crystal; method; remark; E [GPa]
amorphous Y–La–Zr–O (20.2 at.% Y, 12.8 at.% La, 5.8 at.% Zr and 61.2 at.% O); ML-r2SCAN+rVV10; a learned potential made the glass; 101
amorphous Te–Ba–O (21.9 at.% Te, 17.2 at.% Ba and 60.9 at.% O); ML-r2SCAN+rVV10; a learned potential made the glass; 32.0
amorphous La–P–Si–O–N (34.4 at.% La, 2.8 at.% P, 2.4 at.% Si, 55 at.% O and 5.4 at.% N); ML-r2SCAN+rVV10; a learned potential made the glass; 77
amorphous Ge59In24Se17; ML-r2SCAN+rVV10; a learned potential made the glass; 59
amorphous GeSbTeSe (atomic ratio Ge:Sb:Te:Se = 38:4:52:6); ML-r2SCAN+rVV10; a learned potential made the glass; 24.9
amorphous Ca–Al–O–N (31.4 at.% Ca, 18.4 at.% Al, 32.6 at.% O and 17.6 at.% N); ML-r2SCAN+rVV10; a learned potential made the glass; 95
amorphous Si83Sr17 oxynitride with 71% N; ML-r2SCAN+rVV10; a learned potential made the glass; 151
amorphous Ti–Bi–W–O (19.3 at.% Ti, 12.4 at.% Bi, 2.8 at.% W and 65.5 at.% O); ML-r2SCAN+rVV10; a learned potential made the glass; 80
amorphous Al–Lu–Ti–O (23.9 at.% Al, 11.4 at.% Lu, 3.9 at.% Ti and 60.8 at.% O); ML-r2SCAN+rVV10; a learned potential made the glass; 132
amorphous SeS (atomic ratio Se:S = 53:47); ML-r2SCAN+rVV10; a learned potential made the glass; 10.6
amorphous Te–Bi–O (27.9 at.% Te, 6.5 at.% Bi and 65.6 at.% O); ML-r2SCAN+rVV10; a learned potential made the glass; 42.7
amorphous Al–P–La–O–N (19.7 at.% Al, 11.6 at.% P, 6 at.% La, 53.3 at.% O and 9.4 at.% N); ML-r2SCAN+rVV10; a learned potential made the glass; 106